Surrogate-model predictions for real and hypothetical materials (not first-principles results).

| crystal | method | result |
|---|---|---|
| CuAlO2 (01-12) [R-3m]/InSe (0001) [R3m] heterointerface | ML-r2SCAN+rVV10 with HSE06 band edges | valence band discontinuity ΔEv (positive if higher in CuAlO2) -0.11 eV |
| LiAlGe (110) [F-43m]/HfSe2 (0001) [P-3m1] heterointerface | ML-r2SCAN+rVV10 with HSE06 band edges | valence band discontinuity ΔEv (positive if higher in LiAlGe) 0.95 eV |
| SnF3 (100) [Fm-3m]/SrZrO3 (100) [Pm-3m] heterointerface | ML-r2SCAN+rVV10 with HSE06 band edges | valence band discontinuity ΔEv (positive if higher in SnF3) 0.26 eV |
| LaCrO3 (001) [Pnma]/SiS2 (100) [Ibam] heterointerface, lattice match 2 | ML-r2SCAN+rVV10 with HSE06 band edges | valence band discontinuity ΔEv (positive if higher in LaCrO3) 1.02 eV |
| Pnma SnSe(100) on I-4 Cu2ZnGeTe4(100), fit 2 | ML-r2SCAN+rVV10 with HSE06 band edges | valence band discontinuity ΔEv (positive if higher in SnSe) 0.04 eV |
| YSF (10-10) [P63/mmc]/NaCl (100) [Fm-3m] heterointerface | ML-r2SCAN+rVV10 with HSE06 band edges | valence band discontinuity ΔEv (positive if higher in YSF) 1.31 eV |
| R-3m Ba2NF(10-14) on P4/nmm LaCuOS(001) | ML-r2SCAN+rVV10 with HSE06 band edges | valence band discontinuity ΔEv (positive if higher in Ba2NF) 0.56 eV |
| Ac2O3 (01-11) [P-3m1]/InSb (111)A [F-43m] heterointerface | ML-r2SCAN+rVV10 with HSE06 band edges | valence band discontinuity ΔEv (positive if higher in Ac2O3) -2.93 eV |
| ZnGa2Te4 (100) [I-4]/ThO2 (110) [Fm-3m] heterointerface | ML-r2SCAN+rVV10 with HSE06 band edges | valence band discontinuity ΔEv (positive if higher in ZnGa2Te4) 0.24 eV |
| P-3m1 SrMg2Bi2(10-11) on R-3m RbLaO2(10-14) | ML-r2SCAN+rVV10 with HSE06 band edges | valence band discontinuity ΔEv (positive if higher in SrMg2Bi2) 3.19 eV |
| As2Te3 (201) [C2/m]/SrH2 (100) [Pnma] heterointerface | ML-r2SCAN+rVV10 with HSE06 band edges | valence band discontinuity ΔEv (positive if higher in As2Te3) 1.08 eV |
| ZnAl2O4 (111) [Fd-3m]/CaZn2P2 (10-11) [P-3m1] heterointerface | ML-r2SCAN+rVV10 with HSE06 band edges | valence band discontinuity ΔEv (positive if higher in ZnAl2O4) -3.33 eV |
| CsTaO3 (110) [Pm-3m]/BaSnO3 (110) [Pm-3m] heterointerface, lattice match 2 | ML-r2SCAN+rVV10 with HSE06 band edges | valence band discontinuity ΔEv (positive if higher in CsTaO3) 0.24 eV |
| Mg4Nb2O9 (0001) [P-3c1]/LaLuO3 (100) [Pnma] heterointerface, lattice match 2 | ML-r2SCAN+rVV10 with HSE06 band edges | valence band discontinuity ΔEv (positive if higher in Mg4Nb2O9) -0.97 eV |
| Fm-3m CaF2(111) on P-4m2 InGaSb2(100) [zincblende (110)] | ML-r2SCAN+rVV10 with HSE06 band edges | valence band discontinuity ΔEv (positive if higher in CaF2) -5.87 eV |
| P41212 SiO2(001) on Pm-3m Ca3PN(110) | ML-r2SCAN+rVV10 with HSE06 band edges | valence band discontinuity ΔEv (positive if higher in SiO2) -4.75 eV |
| Cmcm InVO4(001) on C2/c Bi2Ti4O11(201) | ML-r2SCAN+rVV10 with HSE06 band edges | valence band discontinuity ΔEv (positive if higher in InVO4) -0.58 eV |
| Ga2Te5 (121) [I4/m]/LaCuO2 (01-12) [R-3m] heterointerface | ML-r2SCAN+rVV10 with HSE06 band edges | valence band discontinuity ΔEv (positive if higher in Ga2Te5) 0.88 eV |
| R-3 MgTiO3(10-14) on P63/mmc WS2(0001) | ML-r2SCAN+rVV10 with HSE06 band edges | valence band discontinuity ΔEv (positive if higher in MgTiO3) -2.89 eV |
| Pna21 ZnCl2(010) on P42/mnm MgF2(110) | ML-r2SCAN+rVV10 with HSE06 band edges | valence band discontinuity ΔEv (positive if higher in ZnCl2) 2.73 eV |
| P42/mnm MnF2(100) on R-3m RbLaO2(10-14) | ML-r2SCAN+rVV10 with HSE06 band edges | valence band discontinuity ΔEv (positive if higher in MnF2) -0.83 eV |
| BeO (10-10) [P63mc]/Te2O5 (10-1) [P21] heterointerface, lattice match 4 | ML-r2SCAN+rVV10 with HSE06 band edges | valence band discontinuity ΔEv (positive if higher in BeO) -0.02 eV |
| Cmc21 BaMgF4(010) on R-3m Sb2Te2Se(0001) | ML-r2SCAN+rVV10 with HSE06 band edges | valence band discontinuity ΔEv (positive if higher in BaMgF4) -5.27 eV |
| Zr3GeO8 (001) [I-42m]/SrTiO3 (100) [Pm-3m] heterointerface | ML-r2SCAN+rVV10 with HSE06 band edges | valence band discontinuity ΔEv (positive if higher in Zr3GeO8) -0.96 eV |
| Bi2Al4O9 (010) [Pbam]/BaMgF4 (010) [Cmc21] heterointerface | ML-r2SCAN+rVV10 with HSE06 band edges | valence band discontinuity ΔEv (positive if higher in Bi2Al4O9) 3.28 eV |
| CdS (100) [F-43m]/BaO (100) [Fm-3m] heterointerface | ML-r2SCAN+rVV10 with HSE06 band edges | valence band discontinuity ΔEv (positive if higher in CdS) -0.19 eV |
| GaN (110) [F-43m]/Rb2ZnCl4 (001) [Pnma] heterointerface | ML-r2SCAN+rVV10 with HSE06 band edges | valence band discontinuity ΔEv (positive if higher in GaN) 2.25 eV |
| Na2S (111) [Fm-3m]/AgLaOS (102) [P4/nmm] heterointerface, lattice match 3 | ML-r2SCAN+rVV10 with HSE06 band edges | valence band discontinuity ΔEv (positive if higher in Na2S) -0.84 eV |
| YOF (0001) [R-3m]/ThO2 (111) [Fm-3m] heterointerface | ML-r2SCAN+rVV10 with HSE06 band edges | valence band discontinuity ΔEv (positive if higher in YOF) -0.30 eV |
| Fm-3m K2O(111) on Fd-3m Ge(100) | ML-r2SCAN+rVV10 with HSE06 band edges | valence band discontinuity ΔEv (positive if higher in K2O) -1.06 eV |
| Cu2CdSnTe4 (001) [I-42m]/Ga2O3 (100) [C2/m] heterointerface | ML-r2SCAN+rVV10 with HSE06 band edges | valence band discontinuity ΔEv (positive if higher in Cu2CdSnTe4) 3.38 eV |
| SiO2 (100) [I-42d]/Cu2ZnGeSe4 (101) [I-42m] heterointerface | ML-r2SCAN+rVV10 with HSE06 band edges | valence band discontinuity ΔEv (positive if higher in SiO2) -4.11 eV |